These calculated values have been blurred a little, so none is exact.

The approximate r²SCAN value of the energy for Ga-site substitution in the Al₀.₂₅Ga₀.₇₅N interior with respect to the main interfacial site for Ge in place of Al or Ga at the interface of Al0.25Ga0.75N on GaN(0001) (2.85×10¹⁴ per cm²) is about 0.15 eV.
As for Sr₂B₂O₅(001) deposited on La₂Hf₂O₇(110), the conduction band discontinuity ΔEc (positive if higher in Sr₂B₂O₅) with approximate r²SCAN+rVV10 with HSE06 band edges comes out at about 0.29 eV.
In approximate r²SCAN, the energy of segregation from the silicon interior to the interface associated with interfacial F_i in Si₀.₇₅Ge₀.₂₅/Si(110) (0.6×10¹⁴/cm²) (remark: the alloy is an ordered stand-in) is about -0.06 eV.
With approximate HSE, the transition level (3-/4-) above Ev for the (Ti_Si–Si_N) defect complex in β-Si₃N₄ (P6₃/m, no. 176) (remark: some electrons of Si_N–Ti_Si(-3) may be the host's own; some electrons of Si_N–Ti_Si(-4) may be the host's own; Si_N–Ti_Si(-4) may not be converged) is about 5.67 eV.
For Hf migration by the interstitial mechanism in YOF (R-3m, rhombohedral, charge +4) (remark: r2SCAN's barrier changed by +0.34 eV from the smaller supercell to the larger, so it may not be converged in the cell's size; In r2SCAN the search met a form with two or more host atoms on other elements' sites, 3.1 eV under the path's top; The lowest form's or the saddle's largest moves, in the smaller cell and then in HSE06, add up to over 0.8 Å, so HSE06's value is less sure), the E_mig within the (0 0 1) plane expected from approximate HSE is about 3.7 eV.
Approximate HSE metastable acceptor level (0/-) below Ec for the (Fᵢ–N_O) defect complex in monoclinic HfO₂ (remark: N_O–F_i(0) can rearrange into a lower defect; N_O–F_i can rearrange into a lower defect): about 2.71 eV.
Applied to Cl hopping between interstitial positions in rhombohedral LiTaO₃ (R3c, no. 161, 1- charge state) (remark: In r2SCAN another form that isn't compact lies up to 0.3 eV below the one that the barrier counts from), approximate HSE gives the migration barrier for 3D percolation as about 1.3 eV.
The approximate r²SCAN prediction for the W_sep (unrelaxed) of crystalline Ti₃TaC₄/amorphous ZrO₂, with 4.5 O/nm² at the interface (remark: a learned potential made the glass) is 3.9 J m-2.
Modelling C on N's site next to a vacancy of N in h-BN (P63/mmc) (remark: C_N–v_N(+2) has rearranged away from the named sites) with approximate HSE, one finds that the binding energy Eb (C_N⁺ + Va_N⁺ ⇌ (C_N-Va_N)²⁺, positive = bound) is 0.66 eV.
If you need the binding energy Eb (Al_Zr⁻ + Ga_Zr⁻ ⇌ (Al_Zr-Ga_Zr)²⁻, positive = bound) for the (Ga_Zr–Al_Zr) defect complex in monoclinic ZrO₂, approximate PBE0 gives about -0.12 eV.
With approximate PBE0, the donor level (+/0) above Ev for the (Mg_Al–Mg_Al) defect complex in rhombohedral LaAlO₃ (remark: the host may rearrange around Mg_Al–Mg_Al(+1); the host may rearrange around Mg_Al–Mg_Al(0)) is 0.29 eV.
Note on the (Va_Sc–Si_Sc) defect complex in bixbyite Sc₂O₃: binding energy Eb (Fermi level at the conduction band minimum, positive = bound) with approximate HSE is about -0.13 eV.
For the segregation energy per point defect of a Σ9(114) grain boundary in Cu with S for its tight atom, approximate r²SCAN (VASP, on a learned potential's structure, coarse mesh) yields 0.36 eV.
The approximate HSE binding energy Eb (Fermi level at the valence band maximum, positive = bound) for the (Nᵢ–Zr_Al) defect complex in wurtzite AlN is -1.78 eV.
Approximate r²SCAN (VASP, relaxed, force limit: 0.01) | the P-for-Si substitution at plane 4, site 1 (4-fold coordinated by Si) in a-Ti₀.₃₃Si₀.₆₇-on-Si contact sample 1 | ΔΦBn | -0.65 eV
Property: ΔE_seg (bulk reference); system: Si₀.₅Ge₀.₅ contacted by amorphous Ti₀.₃₃(Si,Ge)0.67 (sample 3) with P in place of Ge at site 3 of plane 3 (neighboring atoms: 3 Ge, 1 Si); approximate HSE06+SOC value: -0.4 eV.
